A fitted model's guesses for materials that may not exist (not simulated directly)

1. Cu(111) coating on Ca-terminated orthorhombic perovskite-structured CaSnO3(010): ML-r2SCAN+rVV10 with HSE06 band edges Schottky barrier to the conduction band 0.78 eV
2. Sr5TeSe4 in I4/m, Te on Se's site: ML-HSE06 (remark: further charges may be stable) (+/0) charge transition level above the VBM 0.01 eV
3. TiSi on AlGaSb2(001): ML-r2SCAN specific interfacial energy 1.17 J/m^2
4. Be2CuO2F in R-3m: ML-r2SCAN electron effective mass 0.79 m0